Machine-learning estimates, not calculations

When the Sn-Ni pair (Sn(Zr)–Ni(i)) in m-ZrO2 is calculated with ML-estimated HSE06, the E_b (> 0 is attractive) for (Sn(Zr)–Ni(i)) (q = +1) formed from Sn(Zr) (q = 0) + Ni(i) (q = +1) is 0.25 eV.

When Si-site Y paired with vanadium in an interstitial position in quartz (SiO2) [P3_221] is calculated with ML-predicted HSE06, the E_b (> 0 is attractive) for (Y(Si)–vanadium(i)) (q = -1) formed from Y(Si) (q = -1) + vanadium(i) (q = 0) is 0.69 eV.

When the N-P pair (N(O)–P(Hf)) in monoclinic ordered Hf0.5Zr0.5O2 [Pc] (chemically ordered alloy) is calculated with ML-HSE06, the E_b (> 0 is attractive) for neutral pair from neutral constituents is 3.64 eV.

We ran ML-HSE06 on the vacancy-Cr pair (Vac(N)–Cr(i)) in wurtzite GaN and found that its E_b (> 0 is attractive) for E_F at the VBM is -1.55 eV.

We ran surrogate HSE06 on the B-Li pair (B(Al)–Li(Al)) in α-Al2O3 and found that its E_b (> 0 is attractive) for neutral pair from neutral constituents is 1.11 eV.

We ran surrogate HSE06 on C-site Sc paired with Si-site vanadium in 4H-SiC and found that its E_b (> 0 is attractive) for (Sc(C)–vanadium(Si)) (q = -1) formed from Sc(C) (q = -1) + vanadium(Si) (q = 0) is 0.97 eV.

We ran estimated HSE06 on the Ge-vacancy pair (Ge(Si)–Vac(Si)) in c-Si and found that its E_b (> 0 is attractive) for (Ge(Si)–Vac(Si)) (q = -1) formed from Ge(Si) (q = 0) + Vac(Si) (q = -1) is 0.44 eV.

We ran ML-HSE06 on the Se-Sr pair (Se(O)–Sr(In)) in bixbyite In2O3 [Ia-3] and found that its E_b (> 0 is attractive) for E_F at the CBM is 0 eV.

When the Br-vacancy pair (Br(O)–Vac(Hf)) in m-HfO2 is calculated with ML-predicted HSE06, the E_b (> 0 is attractive) for (Br(O)–Vac(Hf)) (q = -1) formed from Br(O) (q = +1) + Vac(Hf) (q = -2) is 3.97 eV.

We ran estimated HSE06 on the H-Ni pair (H(i)–Ni(i)) in beta-Ga2O3 and found that its E_b (> 0 is attractive) for (H(i)–Ni(i)) (q = +1) formed from H(i) (q = +1) + Ni(i) (q = 0) is 0.26 eV.